Machine-learning estimates, not calculations

o-HfO2 in Pca21, substitutional Al impurity at the Hf site adjacent to a Mn interstitial defect by estimated DFT-HSE06 (remark: shallow levels aren't counted) -> (4+/3+) level relative to the valence band maximum 0.93 eV
wurtzite GaN in P63mc, Cd on Ga's site next to interstitial Cu by estimated DFT-HSE06 (remark: shallow levels aren't counted) -> (+/0) level's depth below the conduction band minimum 2.05 eV
α-Al2O3 in R-3c, As on Al's site next to Cd on Al's site by estimated DFT-HSE06 -> pairing energy (positive means attraction) for neutral defects 3.41 eV
4H-SiC, substitutional As impurity at the Si site adjacent to interstitial Si by ML-estimated DFT-HSE06 -> pairing energy (positive means attraction) for E_F at the VBM -1.23 eV